Estimates, from a fitted model

ML-estimated enthalpy of formation [eV/atom]
NiO4F: -0.60
K3Na4Be2Al3F20: -3.53
NdAsS: -1.74
Ba3N2: -0.67
orthorhombic BaAs2Se6 (C222, #21): -0.57
Ti2FeCo: -0.39
Mn2Cr: -0.08
ZrSb: -0.90
LiYBr4: -2.05
Si3Os: -0.18
Sc2C2O7: -2.66
rhombohedral copper(II) iodide (R-3m, #166): -0.22
gallium oxybromide: -1.71
Zn(LaCl4)Cl: -2.23
S10V4: -0.83
Sr2OF2: -3.76
Lu4Si5O16: -3.52
TiZn2Ga: -0.35
Tb3NbS7: -1.93
Na3MoN3: -0.47
Cu2ZrO4: -2.07
CuMoS3: -0.62
Pr2P: -1.16
ZnPbF4: -2.48